# Values estimated by a neural network for known or invented materials

When wurtzite-kesterite Ag2ZnSiS4 is calculated with ML-DFT-r2SCAN, the mean lattice thermal conductivity with one isotope of each element at 300 K by the Boltzmann equation in r2SCAN is 0.66 W/(m K).
When Cd5Si2As7N3 (C2) is calculated with ML-DFT-r2SCAN, the mean lattice thermal conductivity with one isotope of each element at 300 K by the Boltzmann equation in r2SCAN is 2.18 W/(m K).
We ran ML-DFT-r2SCAN on YMgRuO5 (#15) (temperature: 300) and found that its mean lattice thermal conductivity with one isotope of each element at 300 K by the Boltzmann equation in r2SCAN is 4.0 W/(m K).
When ZnCO3 (#62) (T = 300 K) is calculated with ML-r²SCAN+U, the isotopically pure lattice thermal conductivity is 3.5 W/(m K).
We ran ML-DFT-r2SCAN on Ag2ZrWS6 (R3) (at 300 K) and found that its isotopically pure lattice thermal conductivity is 1.10 W/(m K).
When Be2HfO4 (#95) is calculated with ML-DFT-r2SCAN, the mean lattice thermal conductivity with one isotope of each element at 300 K by the Boltzmann equation in r2SCAN is 8.1 W/(m K).
When Al2TeS6 (P42/mnm) (temperature: 300) is calculated with ML-DFT-r2SCAN, the mean lattice thermal conductivity with one isotope of each element at 300 K by the Boltzmann equation in r2SCAN is 7.2 W/(m K).
We ran ML-DFT-r2SCAN on CuZn2Al3O8 (R-3m) (at 300 K) and found that its isotopically pure lattice thermal conductivity is 27.9 W/(m K).
We ran ML-DFT-r2SCAN on LaZnGeH (#156) and found that its mean lattice thermal conductivity with one isotope of each element at 300 K by the Boltzmann equation in r2SCAN is 8.8 W/(m K).
When Y3CuSiO7 (P63) (at 300 K) is calculated with ML-DFT-r2SCAN, the isotopically pure lattice thermal conductivity is 2.77 W/(m K).
When Hf3MoN6 (#189) (T = 300 K) is calculated with ML-DFT-r2SCAN, the isotopically pure lattice thermal conductivity is 8.1 W/(m K).
We ran ML-DFT-r2SCAN on KH2C5O4 (#2) (T = 300 K) and found that its isotopically pure lattice thermal conductivity is 1.02 W/(m K).
We ran ML-DFT-r2SCAN on Y3Sc6Ga2FeO18 (#84) (T = 300 K) and found that its isotopically pure lattice thermal conductivity is 5.6 W/(m K).
When Sr3PbS4 (#139) (T = 300 K) is calculated with ML-r²SCAN+rVV10, the isotopically pure lattice thermal conductivity is 4.2 W/(m K).
We ran ML-DFT-r2SCAN on RbHoSe2 (R-3m) (temperature: 300) and found that its mean lattice thermal conductivity with one isotope of each element at 300 K by the Boltzmann equation in r2SCAN is 3.4 W/(m K).
When Sr2FeScO5 (#107) (T = 300 K) is calculated with ML-r²SCAN+U, the isotopically pure lattice thermal conductivity is 3.22 W/(m K).
When BaVO3Cl (#62) (T = 300 K) is calculated with ML-DFT-r2SCAN, the isotopically pure lattice thermal conductivity is 2.26 W/(m K).
We ran ML-DFT-r2SCAN on CdPbO2 (C2/m) and found that its mean lattice thermal conductivity with one isotope of each element at 300 K by the Boltzmann equation in r2SCAN is 3.24 W/(m K).
We ran ML-DFT-r2SCAN on RbY3SnS7 (#173) (T = 300 K) and found that its isotopically pure lattice thermal conductivity is 1.05 W/(m K).
We ran ML-DFT-r2SCAN on CaWO4 (#13) (T = 300 K) and found that its isotopically pure lattice thermal conductivity is 3.04 W/(m K).
When Ac3InS6 (#36) (T = 300 K) is calculated with ML-DFT-r2SCAN, the isotopically pure lattice thermal conductivity is 2.68 W/(m K).
When NaH2PO3S (Cm) (at 300 K) is calculated with ML-DFT-r2SCAN, the isotopically pure lattice thermal conductivity is 2.02 W/(m K).
We ran ML-r²SCAN+rVV10 on K2Pt3Se4 (#70) and found that its mean lattice thermal conductivity with one isotope of each element at 300 K by the Boltzmann equation in r2SCAN is 1.44 W/(m K).
We ran ML-DFT-r2SCAN on Na9Li4Ge3BO14 (#1) (temperature: 300) and found that its mean lattice thermal conductivity with one isotope of each element at 300 K by the Boltzmann equation in r2SCAN is 2.04 W/(m K).